Output of a DFT surrogate for materials that may not exist

With ML-DFT-r2SCAN, we obtain for tetragonal AlCu$_2$GaTe$_4$ [I$\bar{4}$, #82] an ion-clamped dielectric constant (r²SCAN) of 10.1.

With ML-DFT-r2SCAN, we obtain for Ag3Bi3TiS8 [R-3m] an ion-clamped dielectric constant (r²SCAN) of 15.0.